Note: every value here is a machine-learned estimate of the named method's result; none was calculated or measured. Some random noise has been added.

Applied to a complex of the oxygen vacancy and hafnium in an interstitial position (V_O–Hf_i) in fluorite cerium(IV) oxide, estimated HSE gives the E_bind (neutral defects, isolated defects minus complex) as 1.3 eV.
Estimated HSE | the (Cr_i–As_O) defect complex in cubic indium sesquioxide | association energy (positive = bound) for neutral defects | 2.31 eV
For the ZrMo2/Ge(111) interface with an extra chlorine atom between lattice sites (remark: an idealized interface), the segregation energy per dopant atom at the estimated r²SCAN level of theory is -2.80 eV.
For interstitial H next to interstitial S in diamond-cubic Ge (Fd-3m), the estimated HSE binding energy E_b (positive means attraction) for neutral pair from neutral constituents is about 0.5 eV.
The table lists the estimated HSE complex binding energy (sum of the two neutral formation energies minus that of the neutral pair) for an adsorbed hydrogen atom and substitutional barium on the W site side by side in monolayer WS2 as 1.98 eV.
Turning to Bi on O's site next to interstitial Pd in HfO2 (Pca21), the estimated HSE binding energy Eb (positive means attraction) for neutral defects amounts to 3.94 eV.
Estimated binding energy E_b (energy cost of separating the pair) for neutral pair from neutral constituents for Li on B's site next to Sn on B's site in h-BN (P63/mmc) (estimated HSE): 5.07 eV.
For the interfacial work of separation (both surfaces relaxed, impurity retained by the one that binds it more strongly) of a layer of Nb(110) on a substrate of B-terminated Ta2B(001) (CuAl2 type) with 7.5e14 fluorine atoms per square centimetre sandwiched between them (remark: this method has passed no lab check, and failed one on pairs that react), estimated r²SCAN+rVV10 yields 1.4 J/m².
